Values estimated by a neural network for possibly hypothetical materials (not calculations):

With ML-r2SCAN meta-GGA, we obtain for Ga2RuNi3 (space group Cmmm, #65) (remark: probably metallic, and in good metals electrons carry most of the heat) a minimum phonon thermal conductivity of 1.2 W m⁻¹ K⁻¹.